# Neural-network predictions (not first-principles results)

the CrW/amorphous HfO$_{2}$ interface was studied in ML-r2SCAN meta-GGA (remark: a learned potential made the glass; this method failed a lab check), where its metal gate effective work function equals 3.91 eV.
Within ML-r2SCAN meta-GGA, the Nb$_{3}$Zn/amorphous ZrO$_{2}$ interface (remark: a learned potential made the glass; this method failed a lab check) is found to have a metal gate effective work function of 3.94 eV.